Estimated by a model fitted to DFT

Q: What does ML-HSE06 give for Li at an interstitial site complexed with Li at an interstitial site (Li$_{\mathrm{i}}$–Li$_{\mathrm{i}}$) in zinc-blende boron nitride?
A: The binding energy of the complex (neutral pair from neutral constituents, positive means attraction) is 2.64 eV.

Q: What does ML-predicted HSE06 give for a Cl atom occupying an As lattice site complexed with a Cl atom occupying an As lattice site (ClAs–ClAs) in gallium(III) arsenide (GaAs)?
A: The binding energy of the complex (neutral pair from neutral constituents, positive means attraction) is 0.7 eV.

Task: estimate the ML-predicted HSE06 result for an As atom occupying an O lattice site complexed with Cr at an interstitial site (As$_{\mathrm{O}}$–Cr$_{\mathrm{i}}$) in orthorhombic hafnia (HfO$_2$) in Pca2$_1$.
Answer: binding energy of the complex ((As$_{\mathrm{O}}$-Cr$_{\mathrm{i}}$)[0] from As$_{\mathrm{O}}$[−1] + Cr$_{\mathrm{i}}$[+1], positive means attraction) 0.9 eV

Task: estimate the ML-estimated HSE06 result for an Ag atom occupying an Al lattice site complexed with a Mg atom occupying an Al lattice site (AgAl–MgAl) in θ-aluminum oxide in C2/m.
Answer: binding energy of the complex ((Ag$_{\mathrm{Al}}$-Mg$_{\mathrm{Al}}$)[0] from Ag$_{\mathrm{Al}}$[0] + Mg$_{\mathrm{Al}}$[0], positive means attraction) 0.58 eV

Q: What does ML-estimated HSE06 give for a Ga atom occupying a Si lattice site complexed with an O atom occupying a Si lattice site (GaSi–OSi) in 4H-silicon carbide?
A: The binding energy of the complex (Fermi level in the middle of the gap, positive means attraction) is 0.42 eV.

Q: What does ML-HSE06 give for a S atom occupying a N lattice site complexed with Be at an interstitial site (S$_{\mathrm{N}}$–Be$_{\mathrm{i}}$) in aluminum nitride (AlN)?
A: The binding energy of the complex (neutral pair from neutral constituents, positive means attraction) is 0.44 eV.

Q: What does estimated HSE06 give for Fe on Ga's site next to Zr on Ga's site in wurtzite GaN in P63mc?
A: The binding energy of the complex ((Fe$_{\mathrm{Ga}}$-Zr$_{\mathrm{Ga}}$)[+1] from Fe$_{\mathrm{Ga}}$[0] + Zr$_{\mathrm{Ga}}$[+1], positive means attraction) is 0.09 eV.

Task: estimate the ML-estimated HSE06 result for a N atom occupying an O lattice site complexed with a Sb atom occupying a La lattice site (NO–SbLa) in rhombohedral perovskite LAO.
Answer: binding energy of the complex (neutral pair from neutral constituents, positive means attraction) 1.81 eV